Machine-learning estimates, not calculations

- hafnon, HfSiO4, zinc replacing a silicon atom beside boron in place of one silicon atom: ML-predicted HSE06 (remark: shallow levels aren't counted) transition level above valence band (0/-1) 1.23 eV
- zinc-blende SiGe [F-43m], Au on the Ge site next to an extra, interstitial O atom, an ordered alloy: estimated HSE06 (remark: shallow levels aren't counted) ε(0/-1) − E_V 0.4 eV
- zinc-blende GaAs [F-43m], nearest-neighbour configuration of the Ge-on-Ga substitution and Li at an interstitial site: estimated HSE06 (remark: shallow levels aren't counted) transition level above valence band (+2/0) 1.21 eV
- wurtzite GaN [P63mc], Nb on Ga's site next to S on N's site: surrogate HSE06 (remark: shallow levels aren't counted) position of the +3/+2 level above the VBM 1.35 eV
- diamond cubic Si [Fd-3m], extra Mn atom between lattice sites next to Sn at a site normally held by Si: estimated HSE06 (remark: shallow levels aren't counted) E(+1/0) − E_VBM 1.03 eV
- cubic BN, nearest-neighbour configuration of the N monovacancy and Ge substituting for B: ML-estimated HSE06 (remark: shallow levels aren't counted) 0/-1 level relative to the VBM 4.57 eV
- α-Al2O3, F atom occupying an O site next to a Li_i interstitial: surrogate HSE06 (remark: shallow levels aren't counted) position of the 0/-2 level above the VBM 7.77 eV
- monoclinic HfO2 [P21/c], Ag_Hf substitutional defect directly beside N at an interstitial site: ML-estimated HSE06 (remark: shallow levels aren't counted) +3/+2 level relative to the VBM 0.14 eV
- 4H-SiC, P_C-V_Si pair: surrogate HSE06 (remark: shallow levels aren't counted) transition level above valence band (-1/-2) 2.39 eV
- rutile GeO2, first-neighbour pair formed by the Be-on-Ge substitution and W occupying one Ge site: estimated HSE06 (remark: shallow levels aren't counted) 0/-1 charge-state transition energy above the VBM 3.54 eV
- HfZrO4 [Pc], complex of substitutional S on the O sublattice and Sc replacing a Zr atom, an ordered alloy: ML-predicted HSE06 (remark: shallow levels aren't counted) energy of the +7/+5 transition above the valence band top 0.71 eV
- CaF2 [Fm-3m], nearest-neighbor pair of a F interstitial and Cd at a Ca site: ML-HSE06 (remark: shallow levels aren't counted) thermodynamic charge transition level (-1/-3) from the valence band 8.84 eV
- wurtzite AlN [P63mc], 1NN complex of Ca occupying one Al site with a single Mn atom replacing Al: surrogate HSE06 (remark: shallow levels aren't counted) transition level above valence band (-1/-2) 3.11 eV
- bixbyite In2O3 [Ia-3], La substituting for In immediately neighbouring Ge substituting for In: ML-HSE06 (remark: shallow levels aren't counted) thermodynamic +2/+1 level above the valence band 0.26 eV
- hexagonal La2O3, complex of C in place of one La atom and the La vacancy: estimated HSE06 (remark: shallow levels aren't counted) energy of the -4/-6 transition above the valence band top 4.46 eV
- β-Ga2O3, W substituting for Ga next to one Hf atom in place of a host Ga atom: ML-HSE06 (remark: shallow levels aren't counted) energy of the +3/+2 transition above the valence band top 2.03 eV